Rough figures, taken from calculations and perturbed at random.

Question: For a RbTbSe2(10-14) [R-3m]/TiPtSn(110) [F-43m] heterostructure (remark: 4f levels left out), what is the conduction-band offset (RbTbSe2 minus TiPtSn) in approximate r2SCAN+rVV10 with HSE06 band edges? Answer: about 0.24 eV.
Applied to P3121 Te(10-10) on P-4m2 AlInAs2(001) [zincblende (100)], approximate r2SCAN+rVV10 with HSE06 band edges gives the conduction-band offset (Te minus AlInAs2) as -1.3 eV.
Note that the approximate r2SCAN+rVV10 with HSE06 band edges conduction-band offset (Ba2Bi2O5 minus RbH) for a Ba2Bi2O5(011) [P21/c]/RbH(100) [Fm-3m] heterostructure is about -1.04 eV.
The approximate r2SCAN+rVV10 with HSE06 band edges data give the conduction-band offset (Ag2GeO3 minus CaF2) for an Ag2GeO3(001) [P212121]/CaF2(110) [Fm-3m] heterostructure as about -4.55 eV.
This section concerns an As2Te3(100) [C2/m]/LaBO3(100) [Pnma] heterostructure, whose conduction-band offset (As2Te3 minus LaBO3) in approximate r2SCAN+rVV10 with HSE06 band edges is -3.76 eV.
Estimated conduction-band offset (Ga2O3 minus SnSb2Te4) for a Ga2O3(0001) [R-3c]/SnSb2Te4(0001) [R-3m] heterostructure (approximate r2SCAN+rVV10 with HSE06 band edges): 2.04 eV.
